According to ML-r²SCAN+rVV10, Cs2TeSe4 [C2/m, monoclinic] has a predicted E_gap of 1.2 eV.
At the ML-r2SCAN meta-GGA level, Sc2RhSb [Fm-3m, cubic] shows a predicted E_gap of 0.0 eV.
At the ML-r2SCAN meta-GGA level, Lu2Be2O5 [P42/m, tetragonal] shows a predicted E_gap of 4.8 eV.
At the ML-r2SCAN meta-GGA level, ORhPdIn [F-43m, cubic] shows a predicted E_gap of 0.0 eV.
At the ML-r2SCAN meta-GGA level, LaSc2Zn9 [R-3m, rhombohedral] shows a predicted E_gap of 0.0 eV.
According to ML-DFT (PBEsol), Pt2IrO6 [P42/mnm, tetragonal] has a predicted E_gap of 0.0 eV.
According to ML-r²SCAN+rVV10, Ca2In2S5 [Ibam, orthorhombic] has a predicted E_gap of 1.5 eV.
At the ML-r2SCAN meta-GGA level, Mn2Fe3Pb [I41/amd, tetragonal] shows a predicted E_gap of 0.0 eV.